Within ML-r2SCAN, Sc6RhAg5 (Cmmm, orthorhombic) is found to have a ΔEf of -0.4 eV atom⁻¹.
LiHf3N4(0001) (R-3m, rhombohedral) was studied in ML-r2SCAN, where its surface energy σ equals 0.8 J m-2.
Within ML-r2SCAN+rVV10 with HSE06 band edges, 1L ZrS2 on an Ir(100) electrode (remark: this method failed a lab check) is found to have an n-type SBH of 0.7 eV.
Sc2HfAl2C4 (R-3m, rhombohedral) was studied in ML-r2SCAN, where its shear modulus equals 140 GPa.
Within ML-r2SCAN+U+rVV10, Cs3InCr2Cl9 (R3m) is found to have an estimated E_gap of 0.1 eV.
Pt2Si(100) [I4/mmm] grown on InP(111)B [F-43m] was studied in ML-r2SCAN+rVV10 (remark: this method failed a lab check), where its ideal work of separation equals 2.0 J m-2.
Within ML-r2SCAN, Sr9Cu3Ni3Ir (P4mm, tetragonal) is found to have a plasma energy ħω_p of 2.1 eV.
Within ML-r2SCAN, a neutral O vacancy in Ca2MgTiO5 (Ima2) (O-rich) is found to have a defect formation energy of 5.9 eV.
Within ML-r2SCAN, TiV4MoSb6(10-11) (P-6m2, hexagonal) is found to have a surface energy σ of 1.1 J m-2.
the HfSiO4(100)/Al3Sc(111) interface was studied in ML-r2SCAN+rVV10 (remark: this method failed a lab check), where its ideal work of separation equals 0.9 J m-2.
Within ML-r2SCAN+rVV10, F-43m CdSe(110) on P212121 ZnO2H2(010) (remark: this method failed a lab check) is found to have an ideal work of separation of 0.7 J m-2.
Sc8Ca3NS3 (R-3m, rhombohedral) was studied in ML-r2SCAN, where its plasma energy ħω_p equals 1.9 eV.
Within ML-r2SCAN+U+rVV10, Na6MnCl8 (Fm-3m, cubic) is found to have a me* of 2.2 mₑ.
Mg3SnV16O36 (I4, tetragonal) was studied in ML-HSE06, where its estimated E_gap equals 2.5 eV.
Within ML-r2SCAN and r2SCAN+rVV10, Eu4I4BrCl3 (P-3m1, trigonal) is found to have a high-frequency dielectric constant of 3.8.
Within ML-r2SCAN+rVV10, monolayer HfS2 on ZrN(100) is found to have a work of separation without relaxation of 1.7 J m-2.